Estimates, from a fitted model

For each compound: ML-estimated band gap energy [eV]; ML-estimated static dielectric constant; ML-estimated atomic volume [Å³]; ML-estimated Young's modulus E [GPa]; ML-estimated heat of formation [eV per atom]
NaSnAsSe₄ 1.69 19 27.6 25 -0.52
orthorhombic CaGe₂B₂O₈ (Pnma, #62) 5.63 7.8 11.03 150 -2.5
rhombohedral MoS₁.₉₄Te₀.₀₆ (R3m, #160) 1.76 13 17.89 100 -1.0
Fe₀.₉₅In₀.₀₅O₀.₈₉ 1.38 20 10.48 140 -1.4
La₀.₉₃Eu₀.₀₇H₃ 1.85 22 11.24 100 -0.61
CdIn₀.₆Ga₁.₄O₄ 3.05 10 12.15 160 -2.0
Ba2ZnS5 2.76 11 25.8 51 -1.6
Ba8CeO6F4 2.49 16 21.7 69 -3.3
Ag₄HgGe₀.₀₁Si₁.₉₉S₇ 2.21 11 21.5 43 -0.44
Lu₂Ge₃S₉ 2.76 10 22.9 55 -1.1
Ba₃Cr₂Ge₃H₂O₁₀ 2.45 11 14.72 80 -2.2
cubic Ho₀.₉₈Gd₀.₀₂N (Fm3̄m, #225) 1.78 50 14.43 310 -2.0
Sr3Pr3(Ca3O7)2 4.95 19 15.17 150 -3.4
Cd₃Se₂MoO₁₀ 3.97 11 14.45 59 -1.4
SAg₂W₂O₁₀ 3.27 14 13.33 49 -1.6
Hf₀.₀₇Ti₀.₉₃Se₂ 0.08 67 21.9 56 -1.2